Estimates, from a fitted model

For each compound: ML-estimated band gap energy [eV]; ML-estimated enthalpy of formation from the elements [eV/atom]
HgZnSrC₂O₇ | 3.82 -1.81
Hg₂AgGaSc₂Se₇ | 1.31 -0.93
Hf(TeO4)2 | 3.43 -1.81
cadmium silver bromide Cd₂AgBr₅ | 3.36 -0.93
Na₂Al₀.₀₂In₁.₉₈GeS₆ | 3.17 -0.91
Dy4Sn(SeO)4 | 1.24 -2.67
Rb1.54Cu1.44Ti6.56O16 | 2.13 -2.91
Mo₄Ag₉V₃Se₂S₁₈ | 1.21 -0.53
tantalum copper sodium oxide Ta₁₁Cu₃.₇₅Na₁.₂₅O₃₀ | 2.53 -2.73
InEu₂SbS₅ | 1.65 -1.39
FeSF | 1.77 -1.44
H₃LiIr₂S₁.₂O₄.₈ [C2/m, #12] | 2.18 -1.05
CdK₂As₂Se₆ | 1.86 -0.61
tin cobalt oxide Sn₀.₄₁Co₀.₅₉O₂ | 1.49 -1.32
ZnIn₂Te₀.₆₅Se₃.₃₅ | 1.72 -0.68
Na₀.₅K₀.₅Ag₂PS₄ | 2.88 -0.57